A machine-learned model estimated all of the following values to approximate the stated functional; they are not calculations or measurements. Some random noise has been added.

Modelling an overlayer of tungsten(110) on rhodium silicide (001) (FeSi type) with Ti at a dose of 3.4e14 cm^-2 at the buried interface (remark: this method has passed no lab check, and failed one on pairs that react) with ML-estimated r2SCAN+rVV10, one finds that the relaxed separation work is 4.2 J/m².
Q: What is the ML-estimated r2SCAN relaxed work of adhesion for tantalum nitride (10-11) (ε-TaN structure) covered first with F at 5.4 atoms per nm² and then with osmium(0001) (remark: not checked against measurements)? A: 0.9 J/m².
ML-estimated r2SCAN+rVV10 | the zirconium(0001)/lanthanum oxide (0001) (A-type sesquioxide type) boundary decorated with 1.2e15 N atoms per square centimetre (remark: this method failed a lab check: a work of adhesion's change between two substrates) | work of separation (relaxed separated slabs minus the joined interface, per unit area, with the impurity on its preferred side) | about 1.2 J/m²
In ML-estimated r2SCAN, the relaxed work of separation (impurity left on the energetically preferred surface) associated with vanadium(110)/pentatitanium trisilicide (10-10) (Mn5Si3 type) with 7.9 Cr atoms per square nanometre between film and substrate (remark: not checked against measurements) is 3.5 J/m².
Using ML-estimated r2SCAN+rVV10, we find that the relaxed separation energy per unit area for nickel monoaluminide (110) on titanium carbide (110) (rock salt type) with a sheet density of 6.3e14 N atoms per cm² where the two meet (remark: this method has passed no lab check, and failed one on pairs that react) is about 3.28 J/m².
In this work, the relaxed separation energy per unit area for the gold(001)/rhenium diboride (10-10) (rhenium diboride type) boundary decorated with Mg impurities at 1.4e15 cm⁻² (remark: not checked against measurements) at the ML-estimated r2SCAN level is 2.28 J/m².
As for a film of cobalt(0001) on silica(101) (α-cristobalite structure) with 4.9 Cr atoms per square nanometre at the interface (remark: this method failed a lab check: a work of adhesion's change between two substrates), the interfacial work of separation (both surfaces relaxed, impurity retained by the one that binds it more strongly) with ML-estimated r2SCAN+rVV10 comes out at about 0.9 J/m².
Going by ML-estimated r2SCAN, the interfacial work of separation for the tantalum(110)/Ti-terminated Ti2AlN(0001) (211 MAX type) junction incorporating 6.5e14 O atoms per square centimetre (remark: not checked against measurements) should be about 3.3 J/m².
Our ML-estimated r2SCAN estimate of the relaxed adhesion energy (work per area to split the interface, minimized over which surface keeps the impurity) for the ruthenium(0001)/O-terminated PdCoO2(0001) (delafossite type) interface after the addition of 0.43 ML of Al (remark: not checked against measurements) is about 2.7 J/m².
System: the strontium(001)-on-tin monoxide (001) (litharge type) interface carrying 7.8 atoms/nm² of B (remark: not checked against measurements); functional: ML-estimated r2SCAN; relaxed interfacial work of separation: about 0.4 J/m².
This section concerns bismuth(0001) on Ti-terminated titanium diboride (0001) (aluminium diboride type) with 6.3e14 Cl atoms per square centimetre trapped beneath the film (remark: this method has passed no lab check, and failed one on pairs that react), whose relaxed adhesion energy (work per area to split the interface, minimized over which surface keeps the impurity) in ML-estimated r2SCAN+rVV10 is about 0.45 J/m².
Note that the ML-estimated r2SCAN+rVV10 work of separation (relaxed, with the impurity staying on whichever surface gives the lower energy) for the ruthenium aluminide (110)/calcium fluoride (110) (fluorite type) junction incorporating 2.4 atoms of N per square nanometre (remark: this method failed a lab check: a work of adhesion's change between two substrates) is 0.5 J/m².
For the relaxed adhesion energy (work per area to split the interface, minimized over which surface keeps the impurity) of the interface between vanadium(110) and lanthanum oxyorthosilicate (-101) (X1 oxyorthosilicate type) containing 8.3 Al atoms per square nanometre (remark: this method failed a lab check: a work of adhesion's change between two substrates), ML-estimated r2SCAN+rVV10 yields about 1.4 J/m².
Method: ML-estimated r2SCAN; property: relaxed work of separation; structure: the interface between tin(100) and V-terminated vanadium aluminum carbide (0001) (211 MAX type) containing 11.3 atoms of S per square nanometre (remark: not checked against measurements); value: 0.35 J/m².
The ML-estimated r2SCAN+rVV10 data give the work of separation (relaxed, with the impurity staying on whichever surface gives the lower energy) for a film of beryllium(0001) on B-terminated tantalum diboride (0001) (aluminium diboride type) with a sheet density of 1.7e14 H atoms per cm² at the interface (remark: this method has passed no lab check, and failed one on pairs that react) as 2.13 J/m².
Going by ML-estimated r2SCAN, the film-substrate work of separation (including relaxation, with the impurity remaining on the surface where it is more stable) for magnesium fluoride (110) (rutile type) covered first with 7.1 atoms of C per square nanometre and then with silver(001) (remark: not checked against measurements) should be 0.28 J/m².
The short answer is that the ML-estimated r2SCAN+rVV10 relaxed separation energy per unit area for the indium(101)/Ta-terminated ditantalum nitride (0001) (ε-Fe2N type) junction incorporating 7.5 atoms of H per square nanometre (remark: this method has passed no lab check, and failed one on pairs that react) is about 2.1 J/m².
